Estimates from a network trained on simulations for possibly hypothetical materials.

Within ML-r²SCAN, TiZn2V8 (C2/m) is found to have an estimated band gap of 0.00 eV. Within ML-HSE, Cr3Cs2Te6 (C2/m) is found to have a formation energy of -0.71 eV/atom.